Surrogate-model predictions

Calculations on the 1NN complex of interstitial C with a vacancy left by a missing O atom in alpha-quartz SiO2 (space group P3221) with ML-estimated HSE06 (remark: shallow levels aren't counted) yield a transition level above valence band (+3/+2) of 0.09 eV.

With ML-predicted HSE06, we obtain for Cd on Ge's site next to interstitial Ni in quartz-type GeO2 (remark: shallow levels aren't counted) a transition level for +1/0 relative to the VBM of 1.72 eV.

Calculations on substitutional bismuth on the carbon sublattice beside boron replacing a carbon atom in 4H-SiC (space group P63mc) with estimated HSE06 yield a binding energy (positive if they attract) (B_C(-1) + Bi_C(+1) → B_C–Bi_C(0)) of 0.74 eV.

With ML-r2SCAN, we obtain for Sn substituting Zn and migrating via a Zn vacancy with charge 0 in ZnS (space group F-43m) (zinc-blende) a diffusion barrier of 1.79 eV.

With surrogate HSE06, we obtain for a complex of Ga in place of one Al atom and a N atom at an interstitial site in θ-Al2O3 a binding energy when E_F lies at mid-gap of 0.01 eV.

With ML-estimated HSE06, we obtain for Lu_i in the +3 charge state in HfO2 (monoclinic) a hopping barrier for long-range diffusion of 2.32 eV.

Calculations on the P_Si-Fe_i complex in zircon, ZrSiO4 with ML-estimated HSE06 (remark: shallow levels aren't counted) yield a transition level above valence band (+1/-1) of 5.24 eV.

Calculations on a complex of Li at a Ga site and a vacant Ga site in zinc-blende GaP with surrogate HSE06 (remark: shallow levels aren't counted) yield a 0/-1 thermodynamic level below the CBM of 1.75 eV.